tetragonal tantalum dioxide (100) on cubic ceria(110) by ML-r2SCAN+rVV10 (remark: this method failed a lab check) => ideal work of separation 1.71 J m⁻²